These calculated values have been blurred a little, so none is exact

formula	symmetry	system	method	remark	result
hexagonal GaN	-	B_Ga substitutional defect next to Be on the Ga sublattice	approximate HSE06	-	charge-conserving binding energy for B_Ga(0) + Be_Ga(-1) → B_Ga–Be_Ga(-1) 0.24 eV
monoclinic HfO2	-	nearest-neighbour pair of the Lu_Hf substitutional defect and one Nb atom in place of a host Hf atom	approximate HSE06	-	binding energy when E_F lies at the host's own trapped hole's level -0.22 eV
α-quartz SiO2	-	arsenic at a silicon site paired with carbon replacing an oxygen atom	approximate HSE06	As_Si–C_O can rearrange into a lower defect	0/-1 charge-state transition energy above the VBM 4.78 eV
BeO	P63mc	Li migration by the vacancy mechanism, wurtzite, on Be's site, paired with a vacancy of Be, charge -3	approximate r2SCAN	The guest and the vacancy have formal charges of one sign, so they may repel, and be kept together only by the definition	energy barrier for diffusion (excluding formation) (within the (0 0 1) plane) 1.56 eV